Estimated by a model fitted to DFT

Crystal	Space group	System	Functional	Remark	Result
orthorhombic hafnium dioxide	No. 29	B-Ni pair (B_Hf–Niᵢ)	ML-estimated HSE06	shallow levels aren't counted	(2-/3-) CTL above the VBM 5.26 eV
alpha-stannous oxide	-	I-Te pair (I_O–Te_O)	surrogate HSE06	-	Eb (positive = bound) for I_O⁺ + Te_O⁰ -> (I_O–Te_O)⁺ 0.11 eV
monoclinic hafnium zirconate	No. 7	Be-Ga pair (Be_Hf–Ga_Hf), ordered alloy phase	ML-HSE06	-	Eb (positive = bound) for neutral defects 1.24 eV
rhombohedral yttrium oxide fluoride	No. 166	As diffusing interstitially, rhombohedral, q=+5	ML-predicted r2SCAN	-	migration barrier 2.39 eV
zinc(II) selenide	-	Al-Ni pair (Al_Zn–Niᵢ)	surrogate HSE06	shallow levels aren't counted	(2+/+) CTL above the VBM 0.54 eV
2H-tungsten(IV) selenide	No. 194	F-Ti pair (F_Se–Ti_W)	estimated HSE06	-	Eb (positive = bound) for neutral defects 1.92 eV
c-indium sesquioxide	-	Ba-Cl pair (Ba_In–Cl_O)	surrogate HSE06	-	Eb (positive = bound) for Fermi energy at the conduction band edge 0.58 eV
low quartz (silicon dioxide)	-	Ca-O pair (Ca_Si–Oᵢ)	estimated HSE06	-	Eb (positive = bound) for Ca_Si⁺ + Oᵢ⁰ -> (Ca_Si–Oᵢ)⁺ 2.71 eV
magnesia	-	Re-H pair (Re_Mg–Hᵢ)	ML-predicted HSE06	-	Eb (positive = bound) for Fermi energy at mid-gap -0.2 eV
4H-carborundum	-	Cl-Ti pair (Cl_C–Ti_Si)	ML-HSE06	-	Eb (positive = bound) for Cl_C⁻ + Ti_Si⁰ -> (Cl_C–Ti_Si)⁻ 1.51 eV
α-quartz GeO2	P3121	Al on Ge's site next to C on O's site	surrogate HSE06	-	Eb (positive = bound) for Al_Ge⁰ + C_O³⁺ -> (Al_Ge–C_O)³⁺ 3.47 eV
Si	Fd-3m	Ga migration by the interstitial mechanism, diamond-cubic, charge -1	estimated HSE06	-	migration barrier 0.96 eV
rhombohedral lanthanum aluminum oxide	No. 167	Si diffusing interstitially, rhombohedral, q=+2	ML-estimated r2SCAN	-	migration barrier 1.9 eV
antiferrodistortive strontium titanium oxide	-	Al-Cu pair (Al_Ti–Cu_Ti)	surrogate HSE06	-	Eb (positive = bound) for neutral defects 0.58 eV
α-Al2O3	R-3c	F on O's site next to interstitial C	estimated HSE06	shallow levels aren't counted	(3+/2+) CTL below the CBM 6.06 eV
gallium(III) nitride	-	Ag-F pair (Ag_Ga–Fᵢ)	ML-predicted HSE06	shallow levels aren't counted	(+/0) CTL above the VBM 0.43 eV
GaP	F-43m	vanadium migration by the interstitial mechanism, zinc-blende, charge +1	ML-r2SCAN	-	migration barrier 1.02 eV
monoclinic zirconium oxide	No. 14	Ru diffusing interstitially, monoclinic, q=0	ML-predicted r2SCAN	-	migration barrier 2.57 eV
diamond-cubic Ge	Fd-3m	P on Ge's site next to interstitial N	ML-predicted HSE06	-	Eb (positive = bound) for P_Ge⁺ + Nᵢ⁻ -> (P_Ge–Nᵢ)⁰ 0.91 eV
InGaZnO4	P2/m	Ba on Ga's site next to a vacancy of O, an ordered alloy	estimated HSE06	-	Eb (positive = bound) for Fermi energy at the valence band edge 0.43 eV
orthorhombic titanium disilicide	No. 70	O diffusing interstitially, C54	surrogate r2SCAN	-	migration barrier 1.05 eV
Si2N2O	Cmc21	Al on Si's site next to Hf on Si's site	ML-HSE06	-	Eb (positive = bound) for Al_Si⁻ + Hf_Si²⁻ -> (Al_Si–Hf_Si)³⁻ -0.98 eV
Co	P63/mmc	Se migration by the vacancy mechanism, hcp, on Co's site, paired with a vacancy of Co	ML-predicted r2SCAN	-	migration barrier 0.86 eV
wurtzite ZnO	P63mc	Ga on Zn's site next to interstitial Na	ML-estimated HSE06	-	Eb (positive = bound) for Ga_Zn⁺ + Naᵢ⁺ -> (Ga_Zn–Naᵢ)²⁺ -0.53 eV
2H-tungsten disulphide	-	C-Se pair (C_S–Se_S)	ML-estimated HSE06	-	Eb (positive = bound) for C_S⁰ + Se_S⁰ -> (C_S–Se_S)⁰ 0.07 eV
beta-Ga2O3	C2/m	As on Ga's site next to Ta on Ga's site	ML-estimated HSE06	-	Eb (positive = bound) for As_Ga²⁺ + Ta_Ga²⁺ -> (As_Ga–Ta_Ga)⁴⁺ -1.22 eV
zircon-type hafnium orthosilicate	-	F-Fe pair (Fᵢ–Feᵢ)	estimated HSE06	-	Eb (positive = bound) for neutral defects 3.5 eV
diamond (carbon)	-	Sb-K pair (Sb_C–Kᵢ)	ML-predicted HSE06	shallow levels aren't counted	(2+/0) CTL above the VBM 4.45 eV
ceria (CeO2)	Fm-3m	Si on O's site next to W on Ce's site	surrogate HSE06	-	Eb (positive = bound) for neutral defects 2.69 eV
indium(III) phosphide	-	Cu-Zn pair (Cu_In–Zn_In)	ML-predicted HSE06	-	Eb (positive = bound) for Cu_In⁻ + Zn_In⁻ -> (Cu_In–Zn_In)²⁻ -0.16 eV
aluminium nitride	-	Mg-Na pair (Mg_Al–Na_Al)	estimated HSE06	shallow levels aren't counted	(-/2-) CTL above the VBM 1.69 eV
cubic yttrium(III) oxide	No. 206	Be-Ga pair (Be_Y–Ga_Y)	ML-predicted HSE06	shallow levels aren't counted	(0/-) CTL above the VBM 1.44 eV